Formula; Symmetry; Case; Functional; Remark; Result
C5H6N6; P2/c, #13; -; ML-r2SCAN+rVV10; -; E_f 0.1 eV per atom
K4GeO4 (potassium orthogermanate); P-1, #2; Sb-for-Ge substitution; ML-r2SCAN with HSE06 band edges; further charges may be stable; trap level E_t − E_v (0/+) 3.1 eV
La2Pt5O13; C2; -; ML-HSE06, on the structure from r2SCAN; -; electronic contribution to the relative permittivity at the HSE06 level 5.9
FeP4 (iron tetraphosphide); P-1, #2; -; ML-DFT (r2SCAN); -; ε_s 20
Si2TeO3; P3m1, #156; Re-for-Si substitution, under the most favorable growth conditions for the defect; ML-r2SCAN+rVV10 with HSE06 band edges; further charges may be stable; defect formation energy with E_F halfway between the VBM and CBM 3.2 eV
amorphous Ti38Al23B20Si19 oxide; -; -; ML-r2SCAN+rVV10; a learned potential made the glass; formation energy per atom -3.0 eV per atom
InMo3Ga3; P6_3/m, #176; -; ML-DFT (r2SCAN); -; compression modulus 139 GPa
HfO2 with an Al3Zr overlayer, with 2 interfacial O atoms per nm²; -; -; ML-DFT (r2SCAN); a learned potential made the glass; unrelaxed W_sep 2.6 J/m^2
B1 HoS(100)/tetragonal MgAs4(100) contact; -; -; ML-r2SCAN+rVV10 with HSE06 band edges; "this method failed a lab check; 4f levels left out"; n-type Schottky barrier height 0.7 eV
Hf2TaN; R-3m, #166; neutral vacancy on the N sublattice, N-rich limit; ML-DFT (r2SCAN); -; defect formation energy 4.2 eV
LaMg11Hg; C2/m, #12; -; ML-DFT (r2SCAN); -; E_f -0.1 eV per atom
Ru3PdGa4; Pmmm; (111) surface; ML-r2SCAN+rVV10; -; work function φ 4.7 eV
GeNb2O5; P2_1/c, #14; -; ML-hybrid DFT (HSE06); -; predicted band gap E_g 0.8 eV
Ca2Sc2GaPd3; R-3m, #166; (0001) face; ML-DFT (r2SCAN); -; work function φ 2.5 eV
TiC(100)/1L-TiS3; -; -; ML-r2SCAN+rVV10; -; unrelaxed work of adhesion 0.5 J/m^2
PtGe on 6H-SiC(000-1); -; -; ML-r2SCAN with HSE06 band edges; this method failed a lab check; n-type Schottky barrier height 1.0 eV